Estimates for ideal, clean interfaces

Crystal  Theory  Remark  Work of separation [J/m²]
LaH<sub>2</sub>(110)/InSb(110)  estimated r²SCAN+rVV10  this method failed a lab check: work of separation  1.05
NbAs(001)/Ta<sub>5</sub>Si<sub>3</sub>(110)  estimated r²SCAN+rVV10  -  5.37
RhTe(10-10)/CuInS<sub>2</sub>(110)  estimated r²SCAN+rVV10  this method failed a lab check: work of separation  0.8
YIr<sub>2</sub>(100)/ScB<sub>2</sub>(0001)  estimated r²SCAN+rVV10  -  4.98
NaH(100)/BeTe(110)  estimated r²SCAN+rVV10  -  0.24
CaCd<sub>2</sub>As<sub>2</sub>(0001)/SrO(100)  estimated r²SCAN+rVV10  -  0.83
Ir(001) on TaN(001) (rock salt structure)  estimated r²SCAN+rVV10  this method has passed no lab check, and failed one on pairs that react  4.94
LiGa(100)/MgH<sub>2</sub>(100)  estimated r²SCAN+rVV10  this method failed a lab check: work of separation  0.8
Ti(0001)/Mo<sub>2</sub>B(101)  estimated r²SCAN+rVV10  -  5.23
SrPd<sub>2</sub>(111)/Cu(111)  estimated r²SCAN+rVV10  -  2.16
Fm-3m Au(111) on I4/mmm Ba2HfS4(001)  estimated r²SCAN+rVV10  this method failed a lab check: work of separation  0.8
VRh<sub>3</sub>(100)/LaZn<sub>5</sub>(10-10)  estimated r²SCAN+rVV10  -  3.89
hexagonal MoTe<sub>2</sub>(0001)/LaBr<sub>3</sub>(10-10)  estimated r²SCAN+rVV10  -  0.23
I4/mmm Sr4As2O(001) on Fm-3m CaSe(100)  estimated r²SCAN+rVV10  -  0.41
LaMg(100)/Cu(110)  estimated r²SCAN+rVV10  -  2.55
CuTe(001)/YInO<sub>3</sub>(10-10)  estimated r²SCAN+rVV10  this method failed a lab check: work of separation  0.37
PdCoO<sub>2</sub>(01-15)/ScAs(100)  estimated r²SCAN+rVV10  -  2.04
Im-3m W(110) on P4/mcc TaTe4(100)  estimated r²SCAN+rVV10  -  1.82
TiGa<sub>3</sub>(001)/AlInN<sub>2</sub>(010) [wurtzite (10-10)]  estimated r²SCAN+rVV10  this method failed a lab check: work of separation  2.56
V<sub>3</sub>B<sub>4</sub>(110)/SrSe(100)  estimated r²SCAN+rVV10  this method failed a lab check: work of separation  0.96
CaTi<sub>2</sub>O<sub>4</sub>(001)/SrZnO<sub>2</sub>(001)  estimated r²SCAN+rVV10  this method failed a lab check: work of separation  1.45
Mg<sub>3</sub>Sb<sub>2</sub>(10-11)/RbPrSe<sub>2</sub>(10-11)  estimated r²SCAN+rVV10  -  0.64
LaRu<sub>2</sub>(110)/RbSmO<sub>2</sub>(10-14)  estimated r²SCAN+rVV10  this method failed a lab check: work of separation  1.39
Cu(100)/CaZnF<sub>4</sub>(001)  estimated r²SCAN+rVV10  this method failed a lab check: work of separation  0.59
Pnma Sb2S3(101) on Fm-3m K2Pt(110)  estimated r²SCAN+rVV10  -  0.99
Fm-3m Al(110) on Pm-3n Mo3Ga(111)  estimated r²SCAN+rVV10  -  4.02
Ni(100)/Ba<sub>2</sub>ZrS<sub>4</sub>(101)  estimated r²SCAN+rVV10  this method failed a lab check: work of separation  1.38
Pb(111)/RuSi(110) interface  estimated r²SCAN+rVV10  this method has passed no lab check, and failed one on pairs that react  1.52
P4/mmm MnGa(001) on Pmmn Cu3Sn(001)  estimated r²SCAN+rVV10  -  2.8
BaSnO<sub>3</sub>(110)/hexagonal MoS<sub>2</sub>(0001)  estimated r²SCAN+rVV10  -  0.4
Ti<sub>5</sub>Se<sub>4</sub>(100)/V<sub>3</sub>Si(100)  estimated r²SCAN+rVV10  -  1.87
CaCN<sub>2</sub>(01-12)/RbLaSe<sub>2</sub>(10-14)  estimated r²SCAN+rVV10  -  0.39